Surrogate-model predictions for materials that may not exist (not simulated directly):

We ran ML-r2SCAN+U shifted to the HSE06 gap on VSiO3 [C2/c] and found that its optical absorption coefficient for vertical transitions at a wavelength of 589 nm is 0.0 per μm. We ran ML-r2SCAN+rVV10 shifted to the HSE06 gap on H18Pt3C6N4O [Cm] and found that its optical absorption coefficient for vertical transitions at a wavelength of 589 nm is 0.0 per μm. When K4PoSe [P4/mmm] is calculated with ML-r2SCAN shifted to the HSE06 gap + SOC, the optical absorption coefficient for vertical transitions at a wavelength of 589 nm is 0.4 per μm. When Al4H8BrCl3O8 [C2/c] is calculated with ML-r2SCAN+rVV10 shifted to the HSE06 gap, the optical absorption coefficient for vertical transitions at a wavelength of 589 nm is 0.0 per μm.